Estimates from a network trained on simulations for possibly hypothetical materials:

When the Ca_Rh + Rh_Ca antisite pair in Ca<sub>5</sub>Rh<sub>3</sub>O<sub>12</sub> (calcium rhodium oxide) (P-62m) (charge: 0) is calculated with ML-r²SCAN, the close anti-site pair energy is 2.80 eV. When the junction between NaNbO<sub>3</sub> and BiYO<sub>3</sub>, (001) orientation, at the in-plane lattice constant of La<sub>0.5</sub>Y<sub>0.5</sub>ScO<sub>3</sub> is calculated with an ML model of a dielectric-dependent hybrid + SOC (remark: this method failed a lab check), the valence-band offset (NaNbO<sub>3</sub> minus BiYO<sub>3</sub>) is -0.91 eV.